{"compound": "CaSnO3/Ba0.5Sr0.5Zr0.25Ti0.75O3 interface on La0.5Bi0.5Al0.75Sc0.25O3(001)", "method": "an ML model of a dielectric-dependent hybrid with spin–orbit coupling", "remark": "this method failed a lab check", "barrier height for holes going from CaSnO3 to Ba0.5Sr0.5Zr0.25Ti0.75O3 [eV]": -0.86}
{"compound": "Ba0.5Sr0.5Sn0.5Ge0.5O3/K0.5Na0.5NbO3 interface on BiAl0.25Sc0.75O3(001)", "method": "an ML model of a dielectric-dependent hybrid with spin–orbit coupling", "remark": "this method failed a lab check", "barrier height for holes going from Ba0.5Sr0.5Sn0.5Ge0.5O3 to K0.5Na0.5NbO3 [eV]": -0.21}
{"compound": "Y0.5Bi0.5Al0.25In0.75O3/SrZr0.25Ti0.75O3 interface on SrZr0.5Sn0.5O3(001)", "method": "an ML model of a dielectric-dependent hybrid with spin–orbit coupling", "remark": "this method failed a lab check", "barrier height for holes going from Y0.5Bi0.5Al0.25In0.75O3 to SrZr0.25Ti0.75O3 [eV]": 0.55}
{"compound": "β-(In0.25Ga0.75)2O3/β-(In0.125Ga0.875)2O3 interface on β-AlIn0.5Ga0.5O3(001)", "method": "an ML model of a dielectric-dependent hybrid with spin–orbit coupling", "remark": "this method failed a lab check", "barrier height for holes going from β-In0.5Ga1.5O3 to β-In0.25Ga1.75O3 [eV]": 0.08}
{"compound": "β-Al0.25In0.25Ga1.5O3/β-Al0.5In0.5GaO3 interface on β-Ga2O3(−201)", "method": "an ML model of a dielectric-dependent hybrid with spin–orbit coupling", "remark": "this method failed a lab check", "barrier height for holes going from β-Al0.25In0.25Ga1.5O3 to β-Al0.5In0.5GaO3 [eV]": -0.29}
{"compound": "PbSnO3/Ba0.5Pb0.5Sn0.25Ti0.75O3 on SrTiO3(001)", "method": "an ML model of a dielectric-dependent hybrid with spin–orbit coupling", "remark": "this method failed a lab check", "barrier height for holes going from PbSnO3 to Ba0.5Pb0.5Sn0.25Ti0.75O3 [eV]": -0.15}
{"compound": "BiGaO3/PbTiO3 interface on KTaO3(001)", "method": "an ML model of a dielectric-dependent hybrid with spin–orbit coupling", "remark": "this method failed a lab check", "barrier height for holes going from BiGaO3 to PbTiO3 [eV]": -0.24}
{"compound": "KTa0.5Nb0.5O3/PbHf0.25Ti0.75O3 interface on SrTiO3(001)", "method": "an ML model of a dielectric-dependent hybrid with spin–orbit coupling", "remark": "this method failed a lab check", "barrier height for holes going from KTa0.5Nb0.5O3 to PbHf0.25Ti0.75O3 [eV]": -1.17}
{"compound": "NaSbO3/BaTiO3 interface on K0.5Na0.5NbO3(001)", "method": "an ML model of a dielectric-dependent hybrid with spin–orbit coupling", "remark": "this method failed a lab check", "barrier height for holes going from NaSbO3 to BaTiO3 [eV]": -0.98}
{"compound": "KTa0.5Nb0.5O3/K0.5Ag0.5NbO3 interface on BaHf0.25Ti0.75O3(001)", "method": "an ML model of a dielectric-dependent hybrid with spin–orbit coupling", "remark": "this method failed a lab check", "barrier height for holes going from KTa0.5Nb0.5O3 to K0.5Ag0.5NbO3 [eV]": -0.31}
{"compound": "KNbO3/BiGaO3 interface on SrGeO3(001)", "method": "an ML model of a dielectric-dependent hybrid with spin–orbit coupling", "remark": "this method failed a lab check", "barrier height for holes going from KNbO3 to BiGaO3 [eV]": -0.99}
{"compound": "KTa0.75Nb0.25O3/PbHfO3 on LaGaO3(001)", "method": "an ML model of a dielectric-dependent hybrid with spin–orbit coupling", "remark": "this method failed a lab check", "barrier height for holes going from KTa0.75Nb0.25O3 to PbHfO3 [eV]": -1.07}
{"compound": "β-Al0.5In0.5GaO3/β-(Al0.375Ga0.625)2O3 interface on β-Al1.5In0.5O3(001)", "method": "an ML model of a dielectric-dependent hybrid with spin–orbit coupling", "remark": "this method failed a lab check", "barrier height for holes going from β-Al0.5In0.5GaO3 to β-Al0.75Ga1.25O3 [eV]": 0.27}
{"compound": "β-Al0.5In0.25Ga1.25O3/β-(Al0.375Ga0.625)2O3 interface on β-Al1.5Ga0.5O3(010)", "method": "an ML model of a dielectric-dependent hybrid with spin–orbit coupling", "remark": "this method failed a lab check", "barrier height for holes going from β-Al0.5In0.25Ga1.25O3 to β-Al0.75Ga1.25O3 [eV]": 0.16}
{"compound": "Sr0.5Ca0.5HfO3/Ba0.5Ca0.5HfO3 interface on PrScO3(001)", "method": "an ML model of a dielectric-dependent hybrid with spin–orbit coupling", "remark": "this method failed a lab check", "barrier height for holes going from Sr0.5Ca0.5HfO3 to Ba0.5Ca0.5HfO3 [eV]": 0.02}
{"compound": "BiAl0.5Lu0.5O3/CaHfO3 on Ba0.5Ca0.5TiO3(001)", "method": "an ML model of a dielectric-dependent hybrid with spin–orbit coupling", "remark": "this method failed a lab check", "barrier height for holes going from BiAl0.5Lu0.5O3 to CaHfO3 [eV]": 0.94}